Neural-network predictions

MgZnBeO3 (space group P6322) by ML-r2SCAN, with HSE06's ε∞ → static k value 9.4
InLaBa₄KP₅ (space group Pm) by ML-r²SCAN → direction-averaged coefficient of linear thermal expansion (CLTE) at 300 K 13.9 ×10⁻⁶ K⁻¹
C₄H₈N₁₀O₂ (space group P-1) by ML-r2SCAN+rVV10 → hole effective mass 7.8 m₀
film of Sc₅Si₃ on ZnTe(001) by ML-r²SCAN → interface energy -0.09 J/m²
Pm-3m NbO(100) on Pnma MoO3(100) by ML-r2SCAN+rVV10 (remark: this method failed a lab check) → work of separation W_sep 3.52 J/m²
ZnCuSi2 (space group P1) by ML-r²SCAN → bulk resistivity at room temperature 26.0 μΩ·cm
ZrAgRbCl₆ (space group Cmcm) by ML-r2SCAN+rVV10 → electron effective mass m* 3.4 m₀
Ca₅Sb₂O₂ (space group C2/m) by ML-HSE → estimated electronic band gap 1.64 eV
Al₂GeS₅ (space group Cmcm), (130) surface by ML-r²SCAN → OH adsorption energy (r2SCAN) 0.33 eV
Tl3Sn2Ni (space group P-62m), (11-20) surface by ML-r²SCAN → electron work function 3.82 eV
aluminum thiophosphate (space group P-42c), substitutional Ge impurity at the S site by ML-DD-RSH-CAM (remark: further charges may be stable) → transition level ε(1-/0) measured from the VBM 3.20 eV
KHN₂O₄ (space group P2₁/c), (10-2) surface, from the bulk band edges by ML-HSE → VBM depth below vacuum 7.34 eV